ML estimates for materials that may not exist:

* cubic Ti2Sb2Se7 in No. 227: ML-r2SCAN shifted to the HSE06 gap photon energy hν at the 10 per micron onset of direct absorption 0.9 eV
* trigonal SrCa2As2 in No. 164: ML-r2SCAN+rVV10 shifted to the HSE06 gap photon energy hν at the 10 per micron onset of direct absorption 2.8 eV
* Ce2MgN2Te2 in C2/m: ML-r2SCAN shifted to the HSE06 gap photon energy hν at the 10 per micron onset of direct absorption 1.6 eV
* rhombohedral Ba2CdI6 in No. 148: ML-r2SCAN+U+rVV10 shifted to the HSE06 gap photon energy hν at the 10 per micron onset of direct absorption 4.0 eV